{"compound": "Ba1 O6 Ti1 W1", "space_group": "P312, trigonal", "system": "at 300 K", "method": "ML-r2SCAN", "median speed (heat carriers) [km/s]": 2.34}
{"compound": "MgPtF6", "space_group": "R-3", "system": "at 300 K", "method": "ML-r2SCAN+U", "median speed (heat carriers) [km/s]": 2.65}
{"compound": "Cs2 O12 U1 W3", "space_group": "P2/m, monoclinic", "system": "at 300 K", "method": "ML-r2SCAN+U", "median speed (heat carriers) [km/s]": 2.21}
{"compound": "ZnMnIn4Se8", "space_group": "Cm", "system": "at 300 K", "method": "ML-r2SCAN+rVV10", "median speed (heat carriers) [km/s]": 1.74}
{"compound": "LiMg2Ag3Ge2Se8", "space_group": "I-42m", "system": "at 300 K", "method": "ML-r2SCAN+rVV10", "median speed (heat carriers) [km/s]": 1.35}
{"compound": "Ca7 Nb1 O46 Os1 Te7 Ti7", "space_group": "P4mm, tetragonal", "system": "at 300 K", "method": "ML-r2SCAN", "median speed (heat carriers) [km/s]": 3.37}
{"compound": "RbIn(CO₃)(OH)₂", "space_group": "Imma, orthorhombic", "system": "at 300 K", "method": "ML-r2SCAN", "median speed (heat carriers) [km/s]": 2.07}
{"compound": "F3 Rb1 Sn1", "space_group": "P2₁/c, monoclinic", "system": "at 300 K", "method": "ML-r2SCAN", "median speed (heat carriers) [km/s]": 1.43}